These calculated values have been blurred a little, so none is exact

approximate HSE06 run on HfO₂ [#29], vacancy–C defect pair (V_O–C_O) finished: pairing energy ((C_O-V_O)′′ formed from C_O′′ + V_O×, positive = bound) = 0.41 eV